Ag2O6Pd2Te (space group C2/m) was studied in ML-r2SCAN+U, where its band gap pressure coefficient equals -17 meV/GPa.
Within ML-r2SCAN+U, Mg3N2O8 (space group Cmce) is found to have a band gap pressure coefficient of 9 meV/GPa.
Within ML-DFT-r2SCAN, Al2F9Sc (space group P-3m1) is found to have a band gap pressure coefficient of 60 meV/GPa.
Within ML-r2SCAN+rVV10, C15H9Br3N2O2 (space group P1) is found to have a band gap pressure coefficient of -95 meV/GPa.
Within ML-DFT-r2SCAN, CrGaHgS4 (space group Imma) is found to have a band gap pressure coefficient of 20 meV/GPa.
Within ML-DFT-r2SCAN, CaBi2ScO6 (space group R3) is found to have a band gap pressure coefficient of 2 meV/GPa.
Al2CaSe4 (space group P-3m1) was studied in ML-r2SCAN+rVV10, where its band gap pressure coefficient equals 74 meV/GPa.
Ba2ZrTe4 (space group Pbam) was studied in ML-r2SCAN+rVV10, where its band gap pressure coefficient equals -59 meV/GPa.
CaMg7Sn4 (space group Fm-3m) was studied in ML-DFT-r2SCAN, where its band gap pressure coefficient equals -12 meV/GPa.
As2Ca2CuO8 (space group P-1) was studied in ML-DFT-r2SCAN, where its band gap pressure coefficient equals 6 meV/GPa.
Within ML-DFT-r2SCAN, F8Lu2Ra (space group Pmn2_1) is found to have a band gap pressure coefficient of 60 meV/GPa.
W7O13 (space group P1) was studied in ML-r2SCAN+U, where its band gap pressure coefficient equals -5 meV/GPa.
Within ML-r2SCAN+U, Mg2NiO6Ta (space group R3) is found to have a band gap pressure coefficient of 4 meV/GPa.
Within ML-DFT-r2SCAN, As6O26Sn4Sr3 (space group C2/m) is found to have a band gap pressure coefficient of 67 meV/GPa.
Within ML-DFT-r2SCAN, F12Ge2Hf (space group C2/m) is found to have a band gap pressure coefficient of 53 meV/GPa.
Within ML-DFT-r2SCAN, Ba6O18SnTi5 (space group P3m1) is found to have a band gap pressure coefficient of 8 meV/GPa.